compound; space group; theory; mean electron effective mass [electron masses]
monoclinic CaCO3·6H2O; C2/c, monoclinic; ML-r2SCAN+rVV10; 0.6
triclinic C21H16ClNO; P-1, triclinic; ML-r2SCAN+rVV10; 7
Mn6Sb2S9; P-31m; ML-r2SCAN+rVV10; 0.8
rhombohedral Gd3AlO6; R-3, rhombohedral; ML-HSE06 with spin-orbit coupling where it matters, over all directions; 3
cubic Nd3B5O12; Ia-3d, cubic; ML-r²SCAN; 1.3
fergusonite NdNbO4; -; ML-r²SCAN; 1.6
Rb19YMo6S2O35; Cc; ML-r²SCAN; 7
LaAlZn4Cr6S16; P4/m; ML-r²SCAN; 1.4
RbCuScCl6; C2; ML-r2SCAN+rVV10; 19
monoclinic Rb3Am(PO4)2; Pc, monoclinic; ML-r²SCAN; 22
monoclinic Li3Ca2SbSe6; C2/m, monoclinic; ML-r²SCAN; 0.5
orthorhombic ZnCoFe2V2O10; Pmn21, orthorhombic; ML-r²SCAN; 13
orthorhombic SrY2S4; Pnma, orthorhombic; ML-r2SCAN+rVV10, without spin-orbit coupling, over all directions; 0.6
orthorhombic LiLa(SH)4; Pbca, orthorhombic; ML-r²SCAN; 2.7
tetragonal Pa6Tl4SiSe17; P42212, tetragonal; ML-r2SCAN+rVV10; 16
C14H10F2N2; P21/c; ML-r2SCAN+rVV10; 5